| formula | theory | remark | interface separation energy [J m⁻²] |
|---|---|---|---|
| Pnma LaScO3(100) on P21/m HfS3(001) | ML-r2SCAN+rVV10 | this method failed a lab check | 0.40 |
| Cmc21 MoP2(111) covered by R-3c Al2O3(01-12) | ML-r2SCAN+rVV10 | this method failed a lab check | 1.10 |
| P63/mmc YCuO2(11-22) covered by I4/mmm WSi2(110), coincidence cell 2 | ML-r2SCAN+rVV10 | this method failed a lab check | 1.77 |
| I-42d CuGaSe2(110) covered by R-3m Bi4Se3(0001) | ML-r2SCAN+rVV10 | this method failed a lab check | 0.29 |